Predictions of a model fitted to DFT for possibly hypothetical materials

According to ML-HSE06, Sb substituting for Sn in Nb2NiRuSn2 in I-42d (remark: further charges may be stable) has a transition level above valence band (+1/0) of 0.6 eV.
According to ML-r2SCAN, an isolated Co solute atom in Hf in P63/mmc has a heat of solution from its element of 1.1 eV.
At the ML-r2SCAN+rVV10 level, melt-quenched amorphous 48.1Ta2O5-51.9TeO2 (mol%) (remark: a learned potential made the glass) shows a formation energy of -2.4 eV/atom.
At the ML-r2SCAN+rVV10 level, monolayer GaSe on NiTe2 shows a unrelaxed work of separation of 0.3 J/m².
At the ML-r2SCAN level, TlCuAsO4 in C2/c shows a hole mass of 5 m_e.
According to ML-r2SCAN, quasi-harmonic to first order, LuTl3Co3O13 in P21/c has a mean linear thermal expansion at 300 K by r2SCAN of 8 10⁻⁶/K.
According to ML-r2SCAN, CaCo2O4 in Fd-3m (at a temperature of 300 K) has an isotopically pure lattice thermal conductivity of 20 W/(m K).
At the ML-r2SCAN+D3 level, melt-quenched amorphous As16Ga18Si6Se60 (remark: a learned potential made the glass) shows a predicted gap without tail states of 1.8 eV.
According to ML-r2SCAN+rVV10, melt-quenched amorphous 71.8HfO2-17.9P2O5-10.3Ta2O5 (mol%) (remark: a learned potential made the glass) has a formation energy of -3.2 eV/atom.
According to ML-r2SCAN, the Hf5Sn3/F-terminated diamond (110) interface has an interface energy of -4.0 J/m².
At the ML-r2SCAN+rVV10 with HSE06 band edges level, cubic LaAlO3 (110)/AlPO4 (0001) shows a valence offset (film less substrate) of 1.7 eV.
At the ML-r2SCAN level, Ca2NbVO6 in P21/c shows an electronic permittivity of 5.8.
At the ML-r2SCAN+U on a learned potential's paths level, vanadium diffusion via vacancies in Mg6VO7 in R-3 (ion charge: 2, path: the easiest) shows a migration barrier of 2.4 eV.
According to ML-r2SCAN, Ca4Si2N7 in P-3m1 has a shear modulus of 58 GPa.
According to ML-r2SCAN+rVV10, amorphous Ge11Sb16Se73 (remark: a learned potential made the glass) has a density of 4.6 g/cm³.
At the ML model of a dielectric-dependent hybrid + SOC level, the junction between β-Al0.75In0.5Ga0.75O3 and β-In0.5Ga1.5O3, (001) orientation, at the in-plane lattice constant of β-Al1.25In0.25Ga0.5O3 (remark: this method failed a lab check) shows an electron barrier from the first layer into the second of -0.4 eV.
According to ML-r2SCAN, La3Mn4Si4 in Immm has a resistivity at 300 K of 155 μΩ cm.
According to ML-r2SCAN+rVV10, ordered SnI1.75Br0.25 in P3m1 has an electron effective mass of 0.5 m_e.
At the ML-r2SCAN level, MnCr2S4 in C2/m shows a mean linear thermal expansion at 300 K of 11 ppm/K.
According to ML-r2SCAN, Ti2Pt in I4/mmm has a mean linear thermal expansion at 300 K of 9 ppm/K.
At the ML-r2SCAN+rVV10 level, amorphous Pb56Bi15W15Nb14 oxide (remark: a learned potential made the glass) shows a density of 7.6 g/cm³.
According to ML-r2SCAN, Y4Co2Cu in Cm has a formation energy of -0.1 eV/atom.
According to ML-r2SCAN, Bi3SbSe4S4 in P1 (at a temperature of 300 K) has an isotopically pure lattice thermal conductivity of 0.9 W/(m K).
According to ML-PBEsol+U, Cr2NiO4 in P21/c (remark: without LO-TO splitting) has a highest zone-center phonon of 678 cm-1.
At the ML-r2SCAN+rVV10 level, TlAuSe in Pmma shows a hole mass of 0.4 m_e.
At the ML-HSE06 level, melt-quenched amorphous 81.6SiO2-14.9Y2O3-3.4SrO (mol%) (remark: a learned potential made the glass) shows a predicted gap with tail states of 5.8 eV.
At the ML-r2SCAN level, Hf5Ge2C3(10-14) in R-3m shows a work function of 3.7 eV.
At the ML-r2SCAN level, Bi3CuGeSe7(10-10) in P63 shows an ionization potential of 5.3 eV.
At the ML-r2SCAN+rVV10 level, melt-quenched amorphous 46.8Ta2O5-27TiO2-11.9Nb2O5-14.3SiO2 (mol%) (remark: a learned potential made the glass) shows a Young's modulus of 88 GPa.
According to ML-r2SCAN, the Ag3Sn/F-terminated diamond (110) interface has an interface energy of -4.1 J/m².
At the ML-HSE06 + SOC level, In0.25Ga0.75As0.25Sb0.75/In0.125Al0.875As0.3125P0.6875 on InP(001) (remark: this method failed a lab check) shows a hole barrier from the first layer into the second of 1.2 eV.
According to ML-HSE06, HfSiGeO6 in P21/c has a predicted band gap of 6.0 eV.